Estimated by a model fitted to DFT

Fm-3m ThSe(100) on Pm-3m YPd3(100) / ML-r2SCAN+rVV10 / work of separation: 2.9 J/m²
chalcopyrite silver gallium telluride (103)/tetragonal CuBSe2 (110) stack / ML-r2SCAN+rVV10 / work of separation: 0.43 J/m²